A fitted model's guesses (not simulated directly)

ML-r2SCAN gives orthorhombic Co2Ga3Sr8 (No. 65) a reflectivity (650 nm) of 52.7 %.

ML-r2SCAN gives orthorhombic Al2BaSi2 (No. 63) a reflectivity (650 nm) of 49.2 %.

ML-r2SCAN gives monoclinic PdCuGeIr (No. 8) a reflectivity (650 nm) of 56.6 %.

ML-r2SCAN predicts that orthorhombic CoAl3Sc4Zr (No. 62) has a reflectivity (650 nm) of 54.3 %.

ML-r2SCAN predicts that trigonal Cr8MoTa3 (No. 156) has a reflectivity (650 nm) of 60.6 %.

ML-r2SCAN gives monoclinic Sc3Sb2 (No. 15) a reflectivity (650 nm) of 40.4 %.

ML-r2SCAN+rVV10 predicts that orthorhombic CdEuBaP2 (No. 36) has a reflectivity (650 nm) of 29.0 %.

ML-r2SCAN gives monoclinic Pd2Sr3Si4 (No. 12) a reflectivity (650 nm) of 47.8 %.

ML-r2SCAN predicts that Zr2Ga3Co (R-3m) has a reflectivity (650 nm) of 52.3 %.

ML-r2SCAN gives monoclinic Hf5Ca (No. 8) a reflectivity (650 nm) of 53.6 %.

ML-r2SCAN gives monoclinic Hf4Ag2Ti3 (No. 12) a reflectivity (650 nm) of 59.9 %.

ML-r2SCAN predicts that orthorhombic HfFeSiPt5 (No. 71) has a reflectivity (650 nm) of 55.7 %.

ML-r2SCAN predicts that rhombohedral MoSi62Sb (No. 160) has a reflectivity (650 nm) of 36.8 %.

ML-r2SCAN predicts that Si5Ir4Au (P21/m) has a reflectivity (650 nm) of 42.9 %.

ML-r2SCAN predicts that cubic GaAs2O4 (No. 227) has a reflectivity (650 nm) of 12.7 %.

ML-r2SCAN predicts that hexagonal AlSn6Ag2 (No. 187) has a reflectivity (650 nm) of 82.9 %.

ML-r2SCAN gives cubic SiAg3GeAu8 (No. 199) a reflectivity (650 nm) of 71.4 %.

ML-r2SCAN gives monoclinic Ga3Co3Te2Ir8 (No. 12) a reflectivity (650 nm) of 57.5 %.

ML-r2SCAN gives orthorhombic MgCr (No. 67) a reflectivity (650 nm) of 59.0 %.

ML-r2SCAN gives cubic Pt2ZrLu (No. 225) a reflectivity (650 nm) of 67.6 %.

ML-r2SCAN predicts that orthorhombic HgPt4CsAs (No. 65) has a reflectivity (650 nm) of 50.6 %.

ML-r2SCAN gives Pd6In2Bi (P-62m) a reflectivity (650 nm) of 60.2 %.

ML-r2SCAN predicts that orthorhombic Cu5Ga6Si (No. 71) has a reflectivity (650 nm) of 75.3 %.

ML-r2SCAN predicts that orthorhombic Co2Ta3Hf (No. 42) has a reflectivity (650 nm) of 61.4 %.